Machine-learning estimates, not calculations

Task: estimate the ML-estimated r2SCAN+rVV10 result for RuB2(100) on a Cs2Se3(110) substrate (remark: this method failed a lab check: work of separation).
Answer: work of separation (WoS) 1 J m⁻²

Task: estimate the ML-estimated r2SCAN+rVV10 result for P63/mmc Ta2AlC(0001) on Pm-3m NbIr3(110).
Answer: work of separation (WoS) 6.6 J m⁻²

Task: estimate the ML-estimated r2SCAN+rVV10 result for MoB(001) on a Ta(100) substrate.
Answer: work of separation (WoS) 5.1 J m⁻²

Task: estimate the ML-estimated r2SCAN+rVV10 result for Ni2In3(01-11) on a SiC(100) [F-43m] substrate (remark: this method failed a lab check: work of separation).
Answer: work of separation (WoS) 3.4 J m⁻²

Task: estimate the ML-estimated r2SCAN+rVV10 result for HfIr3(100) on a Si(100) substrate (remark: this method failed a lab check: work of separation).
Answer: work of separation (WoS) 6 J m⁻²

Q: What does ML-estimated r2SCAN+rVV10 give for BaSnO3(110) on an Ag2O3(010) substrate?
A: The work of separation (WoS) is 1.8 J m⁻².

Q: What does ML-estimated r2SCAN+rVV10 give for Ti6Ge5(010) on a TiSi2(021) [Cmcm] substrate?
A: The work of separation (WoS) is 3.1 J m⁻².

Q: What does ML-estimated r2SCAN+rVV10 give for InN(0001)B on a KSmS2(0001) substrate?
A: The work of separation (WoS) is 0.8 J m⁻².

Q: What does ML-estimated r2SCAN+rVV10 give for TaN-terminated TaN(11−21) (ε-TaN structure) covered by Sr(001) (remark: this method has passed no lab check, and failed one on pairs that react)?
A: The interfacial cleavage energy is 1.9 J m⁻².

Q: What does ML-estimated r2SCAN+rVV10 give for SrBiO3(010) on a CdSnAs2(110) substrate?
A: The work of separation (WoS) is 1.5 J m⁻².

Q: What does ML-estimated r2SCAN+rVV10 give for TiSe(10-10) on a CuBSe2(101) substrate (remark: this method failed a lab check: work of separation)?
A: The work of separation (WoS) is 0.5 J m⁻².

Task: estimate the ML-estimated r2SCAN+rVV10 result for Sr-terminated SrSnO3(010) (orthorhombic perovskite structure) covered by AgMg(110) (remark: this method failed a lab check: a work of adhesion's change between two substrates).
Answer: interfacial cleavage energy 1 J m⁻²